4H-SiC with an a-Ga₂Ba₂O₅ overlayer
functional: ML-r2SCAN with hybrid band edges
remark: a learned potential made the glass; this method failed a lab check
conduction band offset (Ga₂Ba₂O₅ relative to 4H-SiC): -0.02 eV

Cd3Te2S [P3m1]
functional: ML-r2SCAN+rVV10
modulus of rigidity (G): 13.6 GPa

Ga₅Sb₃Te₃ [Pmm2, #25]
functional: ML-GW (G0W0 from r2SCAN)
predicted energy band gap: 0.87 eV

LaMnC(0 0 1) [P4/nmm, #129]
functional: ML-r2SCAN meta-GGA
surface energy per unit area: 0.58 J/m²

non-crystalline AlLiSiOx (Al:Li:Si = 53:41:6)
functional: ML-r2SCAN with HSE06's shift
remark: a learned potential made the glass; this method failed a lab check
predicted Tauc-plot optical bandgap: 5.59 eV

sodium nitrate [P4₃32, #212]
functional: ML-r2SCAN meta-GGA
remark: without LO-TO splitting
highest Γ-point phonon frequency: 1442 cm^-1

RbTi10TlTe4O8 [P-3]
functional: ML-HSE06 hybrid DFT
predicted energy band gap: 0.00 eV

Y3Au3Bi4 [I-43d], interstitial Au
functional: ML-DD-RSH-CAM
remark: further charges may be stable
(0/+) defect level above the top of the valence band: 0.68 eV

K3URe3BS10 [P21/m]
functional: ML-rev-vdW-DF2
E_f: -0.97 eV/atom

α-FeSi₂ on 6H-SiC(0001)
functional: ML-r2SCAN meta-GGA
areal energy density of the interface: 1.51 J/m²

RbRhMg₂ [R3m, #160], neutral magnesium vacancy defect (VMg), Mg-rich
functional: ML-r2SCAN meta-GGA
energy of formation: 1.49 eV

RhAu₂Bi₈ [C2/m, #12]
functional: ML-r2SCAN meta-GGA
room-temperature resistivity: 75 uOhm cm

non-crystalline Si-Y-Sc-O-N (cation ratio Si:Y:Sc = 43:43:14, N/(N+O) = 0.23)
functional: ML-r2SCAN meta-GGA
remark: a learned potential made the glass
predicted band gap E_g including band-tail states: 3.51 eV

Sc₂FeBi [P4/mmm, #123]
functional: ML-r2SCAN meta-GGA
predicted energy band gap: 0.00 eV

TbPd3S4 [Pm-3n]
functional: ML-HSE06 hybrid DFT
remark: 4f levels left out
predicted energy band gap: 0.00 eV

Fe₃Co₄Sn₅Se₈(0 0 1) [P4̄m2, #115]
functional: ML-RPBE
RPBE adsorption energy of OH: 0.37 eV

NbAl3 on SiGe(001)
functional: ML-r2SCAN with HSE06 band edges
remark: this method failed a lab check
n-type SBH: 0.55 eV

Fe₂VO₄(AsO₄) [Pmmn, #59]
functional: ML-r2SCAN+U
hole effective mass m_h*: 3.4 m_e

CoCr₂Se₄ [C2/m, #12]
functional: ML-HSE06+D3
predicted energy band gap: 1.12 eV

Y₄ZrTiZn₂O₁₂ [P3m1, #156]
functional: ML-r2SCAN meta-GGA
bulk modulus: 164 GPa

Mg3ZnO4 [Pm-3m], Fe on Mg's site
functional: ML-r2SCAN with HSE06 band edges
remark: further charges may be stable
(-/0) defect level above the top of the valence band: 4.40 eV

ordered Mg₀.₂₅Zn₀.₇₅Te [I4̄2m, #121], nitrogen atom occupying a tellurium lattice site (NTe)
functional: ML-HSE06 hybrid DFT
remark: further charges may be stable
(-/0) defect level above the top of the valence band: 0.09 eV

Pm-3m AuZn(110) on Fm-3m K2Te(110)
functional: ML-r2SCAN+rVV10 with HSE06 band edges
remark: this method failed a lab check
n-type SBH: 0.89 eV

CrMn2Zn [P4/mmm], (116) surface
functional: ML-r2SCAN meta-GGA
surface energy per unit area: 1.74 J/m²

As(011̄2)–monolayer Bi₂Se₃ interface
functional: ML-r2SCAN+rVV10 with HSE06 band edges
remark: this method failed a lab check
n-type SBH: -0.67 eV

non-crystalline GeYSrOx (Ge:Y:Sr = 67:25:8)
functional: an ML model of a learned potential
ρ: 4.08 g cm⁻³

Ca3Ta2Cr3Sb2O16 [P-4m2]
functional: ML-r2SCAN+U
CBM effective mass: 1.00 m_e

AlIn3As2P2 [P-43m]
functional: ML-r2SCAN and r2SCAN+rVV10
high-frequency dielectric constant: 9.9

Pr₆Ga₁₃Cd₄ [Im3̄m, #229]
functional: ML-r2SCAN meta-GGA
remark: 4f levels left out
predicted energy band gap: 0.00 eV

film of cubic BeTe(111)B on hexagonal WSe₂(0001)
functional: ML-r2SCAN+rVV10 with HSE06 band edges
valence band step from WSe₂ to BeTe: 0.61 eV

Y(0001)–monolayer MoSSe (S side down) interface
functional: ML-r2SCAN+rVV10
rigid work of separation: 2.52 J/m²

LaAgO₂(0001) [R3̄m, #166]
functional: ML-r2SCAN meta-GGA
ionization potential: 4.49 eV